Estimated by a model fitted to DFT

{"compound": "GeO2", "system": "vacancy-mediated S_O (V_O partner) with charge +2, rutile", "method": "ML-HSE06", "kinetic barrier to long-range diffusion [eV]": 2.58}
{"compound": "ZnO", "space_group": "P63mc", "system": "H(i) in charge state -1, wurtzite", "method": "ML-predicted HSE06", "diffusion barrier [eV]": 1.02}
{"compound": "SnO", "space_group": "P4/nmm", "system": "S in interstitial configuration [-2], tetragonal", "method": "ML-predicted r2SCAN", "energy barrier for diffusion (excluding formation) [eV]": 0.74}
{"compound": "monoclinic ZrO2", "system": "As on Zr moving with a neighbouring V_Zr in charge state -3", "method": "ML-predicted r2SCAN", "kinetic barrier to long-range diffusion [eV]": 3.44}
{"compound": "Pt", "space_group": "Fm-3m", "system": "Pt-site Re with an adjacent Pt vacancy, fcc", "method": "ML-predicted r2SCAN", "energy barrier for diffusion (excluding formation) [eV]": 1.51}
{"compound": "ZnTe", "space_group": "F-43m", "system": "interstitial Mg diffusion, zinc-blende, charge +2", "method": "surrogate r2SCAN", "migration barrier [eV]": 0.75}
{"compound": "zircon, ZrSiO4", "system": "C substituting O and migrating via a O vacancy carrying total charge 0", "method": "ML-HSE06", "migration barrier [eV]": 2.25}
{"compound": "orthorhombic YF3", "system": "interstitially diffusing Au [+1]", "method": "surrogate r2SCAN", "diffusion barrier [eV]": 1.17}
{"compound": "Al2O3", "space_group": "R-3c", "system": "Ni migration by the vacancy mechanism, corundum, on Al's site, paired with a vacancy of Al, charge -2", "method": "ML-estimated HSE06", "migration barrier [eV]": 2.48}
{"compound": "bcc Nb", "system": "I_Nb-V_Nb pair", "method": "estimated r2SCAN", "migration barrier [eV]": 1.22}
{"compound": "TaC", "system": "Y_C–V_C complex, rock-salt", "method": "ML-estimated r2SCAN", "energy barrier for diffusion (excluding formation) [eV]": 4.32}
{"compound": "wurtzite GaN", "system": "Re_Ga–V_Ga pair in charge state +1", "method": "ML-estimated r2SCAN", "hopping barrier for long-range diffusion [eV]": 2.82}
{"compound": "SiC", "space_group": "P63mc", "system": "substitutional Zr on the Si sublattice diffusing with a Si vacancy in charge state -1, 4H", "method": "estimated HSE06", "migration barrier [eV]": 4.07}
{"compound": "NiSi2", "system": "Sb_Si with a neighbouring V_Si, fluorite-type", "method": "ML-estimated r2SCAN", "energy barrier for diffusion (excluding formation) [eV]": 1.72}
{"compound": "Si", "space_group": "Fd-3m", "system": "interstitial C atom [-2], diamond-cubic", "method": "ML-predicted HSE06", "long-range migration barrier [eV]": 0.72}
{"compound": "rhombohedral LiTaO3", "system": "interstitially diffusing Mn [+2]", "method": "ML-HSE06", "migration barrier [eV]": 1.41}